Estimates from a network trained on simulations for possibly hypothetical materials (not first-principles results).

Crystal  Method  Contact potential V_c [eV]
Y2C(0001) (R-3m) on top of LiPd(0001) (P-6m2)  ML-r2SCAN+rVV10  -1.24